Estimated by a model fitted to DFT

{"compound": "Fm-3m Au(100) on P6222 NbGe2(10-11)", "method": "surrogate r2SCAN+rVV10", "ideal work of separation [J/m^2]": 2.55}
{"compound": "P4/mbm V3B2(100)/Pm-3m CoAl(100)", "method": "surrogate r2SCAN+rVV10", "ideal work of separation [J/m^2]": 6.38}
{"compound": "P-6m2 NbN(10-11)/R-3m Ba3As2O8(01-12)", "method": "surrogate r2SCAN+rVV10", "remark": "this method failed a lab check: work of separation", "ideal work of separation [J/m^2]": 1.38}
{"compound": "P63/mmc Co(0001)/R-3m PdCoO2(01-15)", "method": "surrogate r2SCAN+rVV10", "ideal work of separation [J/m^2]": 2.35}
{"compound": "P-6m2 MoC(10-10)/Pm-3m LaPd3(110)", "method": "surrogate r2SCAN+rVV10", "ideal work of separation [J/m^2]": 3.62}
{"compound": "P63/mmc PdTe(0001) on R-3m NaN3(01-12)", "method": "surrogate r2SCAN+rVV10", "remark": "this method failed a lab check: work of separation", "ideal work of separation [J/m^2]": 0.46}
{"compound": "La(111)/MgCO3(10−14)", "method": "surrogate r2SCAN+rVV10", "remark": "this method failed a lab check: a work of adhesion's change between two substrates", "ideal work of separation [J/m^2]": 0.63}
{"compound": "Fd-3m MgRh2O4(100) on Ima2 Ba2In2O5(100)", "method": "surrogate r2SCAN+rVV10", "ideal work of separation [J/m^2]": 3.78}
{"compound": "I4/mmm Ba3In2O6(001)/Fm-3m SrO(100)", "method": "surrogate r2SCAN+rVV10", "ideal work of separation [J/m^2]": 0.5}
{"compound": "Ce(111) on SrHfO3(001) (orthorhombic perovskite structure)", "method": "surrogate r2SCAN+rVV10", "remark": "this method failed a lab check: a work of adhesion's change between two substrates", "ideal work of separation [J/m^2]": 1.75}
{"compound": "R-3m PdCoO2(01-12)/P4/nmm ZrSiS(001)", "method": "surrogate r2SCAN+rVV10", "ideal work of separation [J/m^2]": 0.74}
{"compound": "F-43m InP(100)/Fm-3m SrCl2(111)", "method": "surrogate r2SCAN+rVV10", "ideal work of separation [J/m^2]": 0.32}
{"compound": "I4/mmm ZrH2(101) on Cmcm CrB(021)", "method": "surrogate r2SCAN+rVV10", "ideal work of separation [J/m^2]": 4.09}
{"compound": "R-3m ScAlCO(01-12)/Immm Na2PtO2(011)", "method": "surrogate r2SCAN+rVV10", "ideal work of separation [J/m^2]": 1.24}
{"compound": "Fm-3m Ag(100)/Pm-3m Ti3InN(110)", "method": "surrogate r2SCAN+rVV10", "ideal work of separation [J/m^2]": 2.98}
{"compound": "Fm-3m Pb(111)/Fm-3m Cu(110)", "method": "surrogate r2SCAN+rVV10", "ideal work of separation [J/m^2]": 2.07}
{"compound": "P-4m2 InGaSb2(100) [zincblende (110)]/Pnma GdGaO3(001)", "method": "surrogate r2SCAN+rVV10", "ideal work of separation [J/m^2]": 0.7}
{"compound": "P6/mmm ThNi2(10-11)/Fm-3m Au(111)", "method": "surrogate r2SCAN+rVV10", "ideal work of separation [J/m^2]": 2.88}
{"compound": "Im-3m W(111)/I4/mmm Cs2HgO2(101)", "method": "surrogate r2SCAN+rVV10", "remark": "this method failed a lab check: work of separation", "ideal work of separation [J/m^2]": 1.3}
{"compound": "Cmce Ga(111)/P63/mmc Ru(10-11)", "method": "surrogate r2SCAN+rVV10", "ideal work of separation [J/m^2]": 4.03}
{"compound": "P63/mmc Pt2B(0001)/I-42m Cu2CdGeTe4(001)", "method": "surrogate r2SCAN+rVV10", "remark": "this method failed a lab check: work of separation", "ideal work of separation [J/m^2]": 1.72}
{"compound": "P-4m2 InGaSb2(100) [zincblende (110)]/P63/mmc LiO(11-20)", "method": "surrogate r2SCAN+rVV10", "ideal work of separation [J/m^2]": 0.72}
{"compound": "P6/mmm SrAg5(0001)/I4/mmm Rb2HgO2(001)", "method": "surrogate r2SCAN+rVV10", "remark": "this method failed a lab check: work of separation", "ideal work of separation [J/m^2]": 0.32}
{"compound": "P63/mmc Hf2S(0001)/R-3m CuInO2(01-12)", "method": "surrogate r2SCAN+rVV10", "remark": "this method failed a lab check: work of separation", "ideal work of separation [J/m^2]": 4.21}
{"compound": "Pmmn Cu3Al(100)/F-43m CuCl(110)", "method": "surrogate r2SCAN+rVV10", "remark": "this method failed a lab check: work of separation", "ideal work of separation [J/m^2]": 1.13}
{"compound": "P63/mmc PdTe(10-10)/Pm-3m MgAg(100)", "method": "surrogate r2SCAN+rVV10", "ideal work of separation [J/m^2]": 1.49}
{"compound": "Pm-3m NiAl(110)/Pnma Co2Si(101)", "method": "surrogate r2SCAN+rVV10", "ideal work of separation [J/m^2]": 4.22}
{"compound": "Amm2 KNbO3(100)/P4/nmm PrOI(001)", "method": "surrogate r2SCAN+rVV10", "ideal work of separation [J/m^2]": 0.22}
{"compound": "Fm-3m Au(111)/Fm-3m Rb2SnCl6(100)", "method": "surrogate r2SCAN+rVV10", "remark": "this method failed a lab check: work of separation", "ideal work of separation [J/m^2]": 0.26}
{"compound": "P63/mmc Ti(10-11) on Fm-3m Cs2ZrCl6(110)", "method": "surrogate r2SCAN+rVV10", "remark": "this method failed a lab check: work of separation", "ideal work of separation [J/m^2]": 0.94}
{"compound": "P42/mnm SnO2(101)/Pnma InSbS3(001)", "method": "surrogate r2SCAN+rVV10", "ideal work of separation [J/m^2]": 0.68}
{"compound": "P63/mmc Tc(10-10)/I-42d CuAlTe2(110)", "method": "surrogate r2SCAN+rVV10", "remark": "this method failed a lab check: work of separation", "ideal work of separation [J/m^2]": 2.11}